Estimated by a model fitted to DFT

When a hafnium–lutetium defect pair (HfSi–LuSi) in α-quartz SiO2 is calculated with ML-predicted HSE06, the binding energy (positive if they attract) (Hf_Si(0) + Lu_Si(0) → Hf_Si–Lu_Si(0)) is 0.38 eV.
We ran estimated HSE06 on a carbon–tungsten defect pair (CHf–WHf) in m-HfO2 and found that its binding energy (positive if they attract) (C_Hf(-4) + W_Hf(0) → C_Hf–W_Hf(-4)) is 0.88 eV.